Calculated results with some random noise added

[approximate HSE06] 4H-SiC in #186, beryllium-on-silicon substitution complexed with an aluminum-on-silicon substitution (Be_Si–Al_Si): (0/−1) CTL above the VBM = 0.25 eV